{"formula": "RbGdF4(0 0 1) slab", "sg": "#123", "xc": "ML-DFT-r2SCAN", "estimated electronic band gap of the surface [eV]": 5.54}
{"formula": "ZrCu2Tc5", "sg": "#71", "xc": "ML-DFT-r2SCAN", "lowest plasmon frequency [eV]": 11.7}